Machine-learning estimates, not calculations

## Ga2O3, Fe_i with charge +1, β-phase
surrogate r2SCAN results
diffusion barrier: 0.15 eV

## ZnS, interstitially diffusing Ta, q = +1, zinc-blende
surrogate HSE06 results
activation energy for migration: 1.22 eV

## wurtzite ZnO (space group P63mc), first-neighbour pair formed by the H_i defect and Sr at a site normally held by Zn
estimated HSE06 results
equilibrium binding energy at mid-gap: 0.23 eV

## monoclinic ZrO2 (space group P21/c), extra, interstitial H atom beside a Co interstitial
ML-HSE06 results
binding energy of the +3 complex: -0.25 eV

## bixbyite In2O3, Hf at a site normally held by In and interstitial K side by side
surrogate HSE06 results
binding energy for Hf_In(+1) + K_i(+1) → Hf_In–K_i(+2): -0.29 eV

## zinc-blende ZnTe, diffusing Ga interstitials [+3]
ML-HSE06 results
rate-limiting migration barrier: 1.11 eV

## monoclinic HfO2 (space group P21/c), single F interstitial with Cr at an interstitial site as its nearest neighbour
estimated HSE06 results
remark: shallow levels aren't counted
-1/-2 ionization level above the VBM: 5.1 eV

## La2O3 (space group P-3m1), Se migration by the vacancy mechanism, hexagonal, on O's site, paired with a vacancy of O, charge 0
ML-estimated r2SCAN results
migration barrier: 2.96 eV